Formula  Space group  System  Functional  Remark  Result
InSnP3O11  P42/mnm, no. 136  -  ML-r²SCAN  -  ε_∞ 2.70
PbZrRu2O8 (lead zirconium ruthenium oxide)  P2/m, no. 10  -  ML-r²SCAN+rVV10  -  G-modulus 81 GPa
YC2 on Ga2AsSb(001)  -  -  ML-r²SCAN  -  γ_int -0.27 J m⁻²
Mn4H4ClCuN2S  P-1, no. 2  -  ML-r²SCAN+rVV10  -  hole effective mass m_h* 6.1 m0
amorphous germanium-antimony-tellurium-selenium (8 at.% Ge, 8 at.% Sb, 10 at.% Te and 74 at.% Se)  -  -  ML-r²SCAN+D3  a learned potential made the glass  formation energy E_f -0.01 eV per atom
MgMn(WO4)2  C2/m, no. 12  -  ML-HSE06  -  estimated E_gap 3.89 eV
Ca5Ga2Si3O14  C2/c, no. 15  point defect V_{O}^×, O-rich  ML-r²SCAN  -  E_f 5.21 eV
tetragonal bismuth oxybromide (001)/monoclinic InGa3N4(010) [wurtzite (11-20)] junction  -  -  ML-r²SCAN+rVV10  this method failed a lab check  interfacial work of separation 0.42 J m⁻²
PaPd5O2 (protactinium palladium oxide)  I4/mmm, no. 139  -  ML-r²SCAN  -  ΔE_f -1.11 eV per atom
amorphous Sb49S38Te13  -  -  ML-r²SCAN+rVV10  a learned potential made the glass  Young's modulus of elasticity 21.8 GPa
Pb2CdGeTe4  R-3m, no. 166  temperature: 300  ML-r²SCAN+rVV10  -  directionally averaged lattice thermal conductivity κ_l at 300 K for a monoisotopic composition (Peierls–Boltzmann equation, r2SCAN) 0.69 W/m·K
AlGaSb2(001)/Pt5Ga3 interface  -  -  ML-r²SCAN  -  γ_int -0.04 J m⁻²
MnGaAlTe4 (manganese gallium aluminum telluride)  Pmn21, no. 31  point defect V_{Mn}^×, Mn-rich  ML-r²SCAN+rVV10  -  E_f 1.99 eV
a-Al20Si17.3La1.2O52.4N9.2  -  -  an ML model of a learned potential  -  mass per unit volume 2.85 g/cc
Ba2CuWO6 (barium copper tungsten oxide)  Cmcm, no. 63  -  ML-DD-r²SCANH with spin-orbit coupling  -  estimated E_gap 3.66 eV
SiAs4S8  F-43m  -  ML-r²SCAN and r²SCAN+rVV10  -  ε(0) 30.2
amorphous Te85Ti15 oxide  -  -  ML-r²SCAN+rVV10  a learned potential made the glass  density (d) 5.36 g/cc
crystalline NbZrN2 electrode on amorphous zirconia  -  -  ML-r²SCAN  a learned potential made the glass  ideal work of separation with unrelaxed surfaces 2.41 J m⁻²
RbSmHgTe3 (rubidium samarium mercury telluride)  Cmcm, no. 63  -  ML-r²SCAN+rVV10  4f levels left out  estimated E_gap 1.28 eV
CoF4 (cobalt fluoride)  C2/c, no. 15  -  ML-r²SCAN+U+rVV10 and HSE06  -  ε(0) 5.53
PbGe2O6  P42/mnm  -  ML-r²SCAN  -  compression modulus 206 GPa
Ge0.5Si0.5/Al0.625Ga0.375As0.6875P0.3125 interface, strained to Si (110)  -  -  ML-HSE06 + spin-orbit coupling  this method failed a lab check  valence band offset ΔE_v (positive if lower in Al0.625Ga0.375As0.6875P0.3125) 0.61 eV
HgGaGeI  Pmma, no. 51  (0 1 1) surface plane  ML-r²SCAN+rVV10  -  ionization potential (IP) 5.10 eV
AcAsO4  I41/a, no. 88  at 300 K  ML-r²SCAN  -  isotopically pure lattice thermal conductivity 5.8 W/m·K